ML-r²SCAN+U gives monoclinic La2CoInO6 [P21/c] an effective mass of a hole (m*h) of 3.6 m₀.
ML-r²SCAN+rVV10, quasi-harmonic to first order gives CdBeSe2 [I-42d] a r²SCAN orientation-averaged coefficient of linear thermal expansion at 300 K of 7.0 10⁻⁶/K.